# Learned estimates of DFT results for known or invented materials (not first-principles results)

We ran ML-HSE06 + SOC on the interface of Cd0.25Mg0.75S0.9375Se0.0625 with In0.0625Al0.4375Ga0.5As, pseudomorphic on InP(001) (remark: this method failed a lab check) and found that its valence band lineup (Cd0.25Mg0.75S0.9375Se0.0625 measured from In0.0625Al0.4375Ga0.5As) is -1.85 eV. We ran ML-HSE06 + SOC on In0.125Al0.25Ga0.625Sb/InP0.4375Sb0.5625 on InAs(001) (remark: this method failed a lab check) and found that its valence band lineup (In0.125Al0.25Ga0.625Sb measured from InP0.4375Sb0.5625) is 0.17 eV. When the interface of In0.3125Ga0.6875As0.75P0.25 with Ge, pseudomorphic on GaAs(001) is calculated with ML-HSE06 + SOC (remark: this method failed a lab check), the valence band lineup (In0.3125Ga0.6875As0.75P0.25 measured from Ge) is -0.55 eV. We ran ML-HSE06 + SOC on the interface of ZnxCd1−xSe (x = 0.375) with InxGa1−xP (x = 0.9375), pseudomorphic on Zn0.25Cd0.75Se(001) (remark: this method failed a lab check) and found that its valence band lineup (Zn0.375Cd0.625Se measured from In0.9375Ga0.0625P) is -0.42 eV.